Estimates, from a fitted model

For each compound: ML-estimated lattice constant [Angstrom]; ML-estimated enthalpy of formation ΔH_f [eV/atom]; ML-estimated Debye temperature θ_D [K]; ML-estimated thermal conductivity [W m⁻¹ K⁻¹]
MgAl (P4/mmm): 3.36 -0.03 410 147
Ge5Ni8C4S16O8 (P42/mmc): 7.0 -0.67 270 3.74
Re0.7Ru0.3 (P63/mmc): 2.81 -0.10 440 48.1
Fe2CrGe (Fm-3m): 5.67 -0.07 490 8.8
Hf2GePt2 (P42/mnm): 7.5 -1.0 260 9.0
Li0.02Ni1.98Cd2OF6 (Fd-3m): 8.8 -2.1 350 2.20
Y0.1Nd0.9Mn3B (Pm-3m): 6.05 -0.24 380 3.95
SrCoF6 (R-3c): 7.5 -2.7 310 1.83
NiPb2 (I4/mcm): 6.7 -0.02 170 22.9
K6Mg2C4SO16 (Fd-3m): 9.8 -2.1 420 1.58
VH (vanadium monohydride) (F-43m): 3.49 -0.19 620 41.9
CuAg3Zr2 (I41/a): 3.98 -0.13 270 23.9
HNaNdTaO5 (P4/nmm): 6.12 -2.9 370 1.50
Ni0.69Cu0.31 (Fm-3m): 3.30 -0.02 430 130
Eu1.6Ba0.4H3Cl (P-3m1): 4.38 -1.3 270 2.35
Ag15Si4 (I-43d): 7.9 0.05 220 34.5
CuIrF6 (R-3): 5.10 -1.6 220 2.39
MgFe2Sb2(PO4)6 (R-3): 8.5 -2.2 500 3.73
Zn2NF (Fm-3m): 5.19 -1.1 400 4.43
ErCo3.75Fe0.25Au (F-43m): 6.9 -0.25 300 11.6
La3Rh4In13 (Pm-3n): 7.6 -0.57 230 18.9
HfV2Al (Fm-3m): 6.01 -0.24 310 16.6
GdSi6Ru4 (I-42m): 6.8 -0.67 450 8.3
SrLa3GaSe7 (P63): 10.6 -2.0 230 0.73
CsGaS0.43Te1.57 (R-3m): 11.7 -0.9 130 0.67
LuNiH (R-3m): 3.93 -0.55 290 34.2
CaOsGe (P4/nmm): 4.18 -0.40 270 8.5
Fe1.91O3V0.09 (R-3): 5.69 -1.7 570 7.9
Rb2Fe2Sb2O7 (P-3m1): 6.05 -1.7 290 1.92
K7NaCr4O16 (P63mc): 6.6 -2.1 310 1.68
La2.21Ba0.79Fe3O7.1 (P4/mmm): 4.02 -2.7 390 2.10
Nb0.95Zr0.05 (Im-3m): 3.68 -0.03 270 32.2